Formula	Symmetry	System	Theory	Result
tetragonal La2MgRh4Si3	P-4m2	-	ML-r2SCAN meta-GGA	interband ε2 (0.75 eV) 42.8
triclinic C13H16CaClN2	P-1	-	ML-r²SCAN + SOC	conduction spin splitting 0.0 meV
rhombohedral BaGeF	R-3m	at 300 K	ML-r2SCAN meta-GGA	lattice thermal conductivity 5.3 W/(m K)
BaSr2Mg4Si4B4O21	Pmn21	-	ML-r2SCAN meta-GGA	density 3.86 g/cm³